(0001)-oriented TaLiSi₂N₄ surface in No. 194 by ML-r²SCAN -> work function Φ 2.02 eV
cubic InP(100) covered by orthorhombic ThSe₂(001) by ML-r2SCAN+rVV10 with HSE06 band edges -> ΔE_v (ThSe₂ relative to InP) -0.09 eV